Output of a DFT surrogate for known or invented materials.

Within ML-r2SCAN, BaZnGe3O8 (Immm) is found to have an ε_inf of 3.65.